Rough figures, taken from calculations and perturbed at random

approximate HSE06 gives the Ca_Hf-Nb_Hf pair in baddeleyite-type HfO2 (remark: the host may rearrange around Ca_Hf–Nb_Hf(+1)) a +1/-1 thermodynamic level (from VBM) of 1.05 eV.